Crystal, Functional, Remark, Work of separation [J/m²]
double-layer SrCl₂(H₂Te)₂, ML-r2SCAN+rVV10, this method failed a lab check, 0.315
bilayer MgCl2 (group 164), ML-r2SCAN+rVV10, this method failed a lab check, 0.168
bilayer HgAs2S4, ML-r2SCAN+rVV10, this method failed a lab check, 0.376
bilayer phosphorus, ML-r2SCAN+rVV10, this method failed a lab check, 0.374
double-layer Hf₅As₂Te₄, ML-r2SCAN+rVV10, this method failed a lab check, 0.381
bilayer Pd2BiS2, ML-r2SCAN+rVV10, this method failed a lab check, 0.550
double-layer TaI, ML-r2SCAN+rVV10, this method failed a lab check, 0.307
double-layer Na₂Pt(OH)₆, ML-r2SCAN+rVV10, this method failed a lab check, 0.620
double-layer ThRhTe₄, ML-r2SCAN+rVV10, this method failed a lab check, 0.376
double-layer Ta₂CS₂, ML-r2SCAN+rVV10, this method failed a lab check, 0.385
double-layer NaInCl₄O₁₂, ML-r2SCAN+rVV10, this method failed a lab check, 0.327
double-layer V₂AgS₄, ML-r2SCAN+rVV10, this method failed a lab check, 0.438
double-layer OsTeS₄, ML-r2SCAN+rVV10, this method failed a lab check, 0.341
double-layer Zn₃As₂Se₆, ML-r2SCAN+rVV10, this method failed a lab check, 0.316
bilayer MgCu3Cl2(OH)6, ML-r2SCAN+rVV10, this method failed a lab check, 0.740
double-layer VTe₂, ML-r2SCAN+rVV10, this method failed a lab check, 0.361
double-layer AcPbSi₂Se₆, ML-r2SCAN+rVV10, this method failed a lab check, 0.295
double-layer CoI₂, ML-r2SCAN+rVV10, this method failed a lab check, 0.217
double-layer TaZrSe₃, ML-r2SCAN+rVV10, this method failed a lab check, 0.358
double-layer TaSe₂, ML-r2SCAN+rVV10, this method failed a lab check, 0.359
bilayer CsHg5Cl11, ML-r2SCAN+rVV10, this method failed a lab check, 0.375
double-layer AgSe₂Br, ML-r2SCAN+rVV10, this method failed a lab check, 0.287
double-layer PdCl₂, ML-r2SCAN+rVV10, this method failed a lab check, 0.258
double-layer Ti₂PSe₂, ML-r2SCAN+rVV10, this method failed a lab check, 0.374